{"compound": "C28H20N6", "space_group": "P-1", "system": "nitrogen-site vacancy", "method": "ML-r2SCAN with HSE06 band edges", "remark": "further charges may be stable", "trap level Et − Ev (+/0) [eV]": 0.16}
{"compound": "4H-SiC covered by amorphous Tm0.9Ti0.1O1.55", "method": "ML-r2SCAN with hybrid band edges", "remark": "a learned potential made the glass; this method failed a lab check; 4f levels left out", "conduction band offset (barrier for electrons) [eV]": 0.17}
{"compound": "PtSi(011) with a Cr2O3(0001) overlayer, lattice match 4", "method": "ML-r2SCAN+rVV10", "remark": "this method failed a lab check", "ideal work of separation [J m-2]": 1.84}
{"compound": "lithium actinium antimonide (Li3AcSb2)", "space_group": "P-3m1", "system": "carbon on the antimony site", "method": "ML-r2SCAN with HSE06 band edges", "remark": "further charges may be stable", "trap level Et − Ev (+/0) [eV]": 0.01}
{"compound": "La3TeSeNO", "space_group": "P-1", "method": "ML-DFT (r2SCAN)", "predicted band gap [eV]": 1.83}
{"compound": "Y-Ni-Ga compound Y2NiGa", "space_group": "Amm2", "method": "ML-r2SCAN, quasi-harmonic to first order", "mean linear thermal expansion coefficient at 300 K from r2SCAN [10⁻⁶/K]": 12.2}
{"compound": "gallium phosphide (GaP3)", "space_group": "R-3m", "method": "ML-r2SCAN+rVV10, quasi-harmonic to first order", "mean linear thermal expansion coefficient at 300 K from r2SCAN [10⁻⁶/K]": 11.7}
{"compound": "4H-SiC covered by amorphous Si2Nb2O9", "method": "ML-r2SCAN with hybrid band edges", "remark": "a learned potential made the glass; this method failed a lab check", "conduction band offset (barrier for electrons) [eV]": 0.45}
{"compound": "Tb-Cu-Pd-Au compound TbCu14PdAu6", "space_group": "P-4m2", "method": "ML-DFT (r2SCAN)", "resistivity ρ at 300 K [μΩ cm]": 9.8}
{"compound": "VFe/AlN(0001) interface", "method": "ML-DFT (r2SCAN)", "areal energy density of the interface [J m-2]": 3.31}
{"compound": "PmMgGe", "space_group": "I4/mmm", "method": "ML-DFT (r2SCAN)", "resistivity ρ at 300 K [μΩ cm]": 44.5}
{"compound": "iron bismuth oxide (FeBi3O6)", "space_group": "Pm", "method": "ML-DFT (r2SCAN)", "static relative permittivity": 38.5}